Estimates for ideal, clean interfaces

At the ML-r2SCAN+rVV10 level, Co2MnSi(211) grown on ScBO3(10-14) (remark: this method failed a lab check: work of separation) shows an ideal work of separation (W_sep) of 1.12 J m-2.

According to ML-r2SCAN+rVV10, Er2O2Se(0001) grown on AlNbO4(20-1) has an ideal work of separation (W_sep) of 0.72 J m-2.

According to ML-r2SCAN+rVV10, Fm-3m Ca(100) on Fm-3m Pt(111) has an ideal work of separation (W_sep) of 3.46 J m-2.

According to ML-r2SCAN+rVV10, TaN(10-11) [P-6m2] grown on NaErS2(10-11) (remark: this method failed a lab check: work of separation) has an ideal work of separation (W_sep) of 1.84 J m-2.

At the ML-r2SCAN+rVV10 level, YbPd(110) grown on CuInS2(101) (remark: this method failed a lab check: work of separation) shows an ideal work of separation (W_sep) of 2.19 J m-2.

At the ML-r2SCAN+rVV10 level, TbZn(100) grown on MgTi2O5(110) (remark: this method failed a lab check: work of separation) shows an ideal work of separation (W_sep) of 2.58 J m-2.

At the ML-r2SCAN+rVV10 level, P6/mmm YbSi2(11-21) on P63/mmc Ti(10-10) shows an ideal work of separation (W_sep) of 3.9 J m-2.

According to ML-r2SCAN+rVV10, Fm-3m Ag(100) on Pm-3m YB6(111) has an ideal work of separation (W_sep) of 1.48 J m-2.

At the ML-r2SCAN+rVV10 level, InTe(100) grown on Mg3Sb2(10-11) (remark: this method failed a lab check: work of separation) shows an ideal work of separation (W_sep) of 0.55 J m-2.

According to ML-r2SCAN+rVV10, PbZrO3(001) grown on InAs(100) has an ideal work of separation (W_sep) of 1.11 J m-2.

According to ML-r2SCAN+rVV10, I4/mmm MoSi2(110) on I4/mmm NbPd3(001) has an ideal work of separation (W_sep) of 4.48 J m-2.

According to ML-r2SCAN+rVV10, Mo(110) grown on TaSi2(0001) has an ideal work of separation (W_sep) of 4.92 J m-2.

According to ML-r2SCAN+rVV10, TiSi2(010) [Fddd] grown on WC(10-11) has an ideal work of separation (W_sep) of 3.7 J m-2.

At the ML-r2SCAN+rVV10 level, Ti2GaC(0001) grown on GdSb(100) shows an ideal work of separation (W_sep) of 2.99 J m-2.

According to ML-r2SCAN+rVV10, Nb3B4(001) grown on MoP(10-11) has an ideal work of separation (W_sep) of 4.65 J m-2.

According to ML-r2SCAN+rVV10, Au(111) grown on Ru4Si3(010) has an ideal work of separation (W_sep) of 2.73 J m-2.